Approximate values: calculated results with some random noise added.

Based on approximate r2SCAN+rVV10 with HSE06 band edges, the band offset VBM(MoTe2) − VBM(Mo0.75W0.25S2) for monolayer W0.25Mo0.75S2 stacked on monolayer MoTe2 (remark: this method failed a lab check: barrier for holes) is estimated at 1.22 eV.
For the pairing energy (positive = bound) for neutral pair from neutral constituents of the Mg_Si–Ga_Si pair in α-quartz silicon(IV) oxide (remark: the host may rearrange around Mg_Si(0)), approximate HSE06 yields 2.94 eV.
Question: For the N_O–F_O pair in monoclinic gallia, what is the pairing energy (positive = bound) for (F_O–N_O)^{0} from F_O^{+} + N_O^{-} in approximate PBE0? Answer: about 0.71 eV.
Approximate r2SCAN predicts the E(d = 3.08 Å) − E(nearest pair) for q = +2 (lowest found) for the Ti_Al–O_N pair in wurtzite aluminium nitride (P63mc, #186) to be -0.2 eV.
Property: segregation energy relative to bulk germanium; system: Ga in place of Ge or Si at the interface of Ge on Si(001) (1.69×10¹⁴ per cm²); approximate HSE06 value: about 0.2 eV.
The approximate HSE06 number for the pairing energy (positive = bound) for neutral pair from neutral constituents of the F_i–Hf_In pair in indium gallium zinc oxide (InGaZnO4) (P2/m, #10, ordered alloy) (remark: Hf_In–F_i can rearrange into a lower defect; F_i can rearrange into a lower defect) is 2.72 eV.
Within the approximate r2SCAN with HSE06 band edges approximation, the Schottky barrier height for holes for TiNi on top of CdZnTe2 (001) (remark: this method failed its lab check) takes the value 0.93 eV.
For the H_i–V_In pair in indium gallium zinc oxide (InGaZnO4) (P2/m, #10, ordered alloy), the pairing energy (positive = bound) for (V_In–H_i)^{-} from V_In^{2-} + H_i^{+} expected from approximate PBE0 is 2.3 eV.
Note on In0.25Ga0.75As0.3125Sb0.6875/Al0.1875Ga0.8125Sb on GaSb(001): band offset VBM(In0.25Ga0.75As0.3125Sb0.6875) − VBM(Al0.1875Ga0.8125Sb) with approximate HSE06+SOC is -0.01 eV.
For reference, the approximate r2SCAN+rVV10 with HSE06 band edges band offset CBM(LaOI) − CBM(HfNCl) for monolayer LaOI stacked on monolayer HfNCl is about 1.96 eV.
Approximate PBE0 puts the (5+/3+) CTL above the VBM for the Mg_Ga–C_O pair in β-gallia (C2/m, #12) (remark: C_O–Mg_Ga(+5) has rearranged away from the named sites; C_O–Mg_Ga(+5) may not be converged; the host may rearrange around C_O–Mg_Ga(+3); the host may rearrange around C_O–Mg_Ga(+5)) at 2.02 eV.
The band offset VBM(PtSeTe) − VBM(ZrS2) for monolayer ZrS2 stacked on monolayer PtSeTe (remark: unreliable, as it has next to no gap; this method failed a lab check: barrier for holes), according to approximate r2SCAN+rVV10 with HSE06 band edges, is 1.9 eV.
Next is monolayer BiOCl stacked on monolayer PtSe2 (remark: this method failed a lab check: barrier for holes), where approximate r2SCAN+rVV10 with HSE06 band edges puts the band offset VBM(PtSe2) − VBM(BiOCl) at 1.98 eV.
Estimated pairing energy (positive = bound) for (La_Ca–Y_Ca)^{+} from La_Ca^{0} + Y_Ca^{+} for the Y_Ca–La_Ca pair in calcium difluoride (CaF2) (Fm-3m, #225) (approximate r2SCAN): 0.7 eV.
The approximate HSE06 functional places the metastable (+/0) CTL below the CBM for the Ga_As–Cu_Ga pair in ZB gallium monoarsenide (remark: Cu_Ga–Ga_As can rearrange into a lower defect) at 1.29 eV.
In this work, the metastable (+/0) CTL below the CBM for As on Si's site next to interstitial H in 4H-SiC (P63mc) at the approximate HSE06 level is 2.03 eV.
Modelling monolayer LaOI stacked on monolayer WTeS (remark: this method failed a lab check: barrier for holes) with approximate r2SCAN+rVV10 with HSE06 band edges, one finds that the band offset VBM(WTeS) − VBM(LaOI) is 1.1 eV.
